ML estimates for real and hypothetical materials (not calculations)

Calculations on triclinic MnSb<sub>2</sub>SiO<sub>6</sub> in P-1, triclinic with ML-r²SCAN+U and HSE06 yield a birefringence of 0.14.
With ML-r2SCAN meta-GGA, we obtain for orthorhombic La<sub>4</sub>Hf<sub>3</sub>O<sub>12</sub> in Cmc2<sub>1</sub>, orthorhombic a birefringence of 0.05.
With ML-HSE06 hybrid DFT, we obtain for trigonal Li<sub>2</sub>CoO<sub>2</sub> in P-3m1, trigonal a birefringence of 0.05.
With ML-HSE06 hybrid DFT, we obtain for NiNbVO6 in C2/m a birefringence of 0.20.
Calculations on Ca2TiZrO6 in P21/c with ML-HSE06, of the electrons alone, at long wavelengths yield a birefringence of 0.02.
Calculations on trigonal SrMnBr<sub>2</sub>Cl<sub>2</sub> in P3m1, trigonal with ML-r2SCAN meta-GGA yield a birefringence of 0.10.
With ML-HSE06 hybrid DFT, we obtain for ZnMnIn4Se8 in C2 a birefringence of 0.02.
With ML-HSE06, of the electrons alone, at long wavelengths, we obtain for monoclinic SrPb(AsO<sub>4</sub>)<sub>2</sub> in C2/m, monoclinic a birefringence of 0.09.
Calculations on Ag2SnF6 in P21/c with ML-HSE06 hybrid DFT yield a birefringence of 0.02.
Calculations on Ba2ThS6 in P42/nmc with ML-r²SCAN and r²SCAN+rVV10 yield a birefringence of 0.13.
Calculations on monoclinic K<sub>2</sub>AcPuSe<sub>4</sub> in P2/m, monoclinic with ML-HSE06 hybrid DFT yield a birefringence of 0.31.
Calculations on tetragonal Hg<sub>2</sub>SrHf<sub>2</sub>O<sub>7</sub> in I4/mmm, tetragonal with ML-HSE06 hybrid DFT yield a birefringence of 0.03.
Calculations on Ba2CaTeO6 in C2/m with ML-HSE06 hybrid DFT yield a birefringence of 0.01.
With ML-HSE06 hybrid DFT, we obtain for monoclinic Ba<sub>4</sub>SeRuO<sub>8</sub> in C2/m, monoclinic a birefringence of 0.13.
With ML-HSE06 hybrid DFT, we obtain for orthorhombic LuCuS<sub>2</sub> in Pnma, orthorhombic a birefringence of 0.12.
Calculations on monoclinic Tm<sub>3</sub>ScS<sub>6</sub> in C2/m, monoclinic with ML-r²SCAN, of the electrons alone, at long wavelengths yield a birefringence of 0.06.